Li2CaSiO4 in Pmn21 / ML-r²SCAN / max. piezo charge constant d (shear mode): 16.6 pC/N
La3InO6 in Cmc21 / ML-r²SCAN / max. piezo charge constant d (shear mode): 9.3 pC/N
ZnAl2Se3Te in P1 / ML-r²SCAN / max. piezo charge constant d (shear mode): 2.83 pC/N
Te2H3S3Br3Cl2O3 in R3m / ML-r²SCAN / max. piezo charge constant d (shear mode): 22.7 pC/N
Cu2HgSiTe2Se2 in Fmm2 / ML-r²SCAN / max. piezo charge constant d (shear mode): 13.0 pC/N
YInO3 in P63cm / ML-r²SCAN / max. piezo charge constant d (shear mode): 0.42 pC/N
Ag3OI in R3 / ML-r²SCAN / max. piezo charge constant d (shear mode): 16.8 pC/N
GaTaO4 in I41md / ML-r2SCAN+U and HSE06 / max. piezo charge constant d (shear mode): 5.9 pC/N
Cs2BeSnS4 in I-42m / ML-r²SCAN / max. piezo charge constant d (shear mode): 7.2 pC/N
ordered InSb0.5P0.5 in P-4m2 / ML-r2SCAN+rVV10 and r2SCAN / max. piezo charge constant d (shear mode): 1.97 pC/N
Ba16PbPt7O24 in Amm2 / ML-r2SCAN+U / max. piezo charge constant d (shear mode): 4.2 pC/N
Zn3TeS2 in Fdd2 / ML-r2SCAN+rVV10 and r2SCAN / max. piezo charge constant d (shear mode): 1.07 pC/N
MgV2S4 in Imm2 / ML-r²SCAN / max. piezo charge constant d (shear mode): 8.0 pC/N
RaMgO2 in Pna21 / ML-r²SCAN / max. piezo charge constant d (shear mode): 22.6 pC/N
Mg2Zn2Sn2MoSO14 in P1 / ML-r²SCAN / max. piezo charge constant d (shear mode): 18.5 pC/N
Na3VOS3 in Cmc21 / ML-r²SCAN / max. piezo charge constant d (shear mode): 11.4 pC/N